# Output of a DFT surrogate for known or invented materials

Mg2Ni12P7 (0001) surface [#174] by ML-r2SCAN => ΔE_NH3* (r2SCAN) -1.2 eV
PdAsSe (10-11) surface [#155] by ML-RPBE => E_ads(H) from RPBE 0.1 eV
Ag2NdP2 (111) surface [#12] by ML-RPBE => CO adsorption energy (RPBE) -0.4 eV
FeCoTl2 (001) surface [#10] by an ML model of the study of adsorption in HSE06 (starting from r²SCAN's structures) => E_ads(O) from HSE06 1.5 eV